GaRu$_{2}$LaC in Cmcm / ML-HSE06 / predicted electronic band gap: 0.00 eV
Tl(0001) on ZrO2-ended BaZrO3(001) (cubic perovskite structure) / ML-r2SCAN+rVV10 with HSE06 band edges / electron injection barrier: 1.48 eV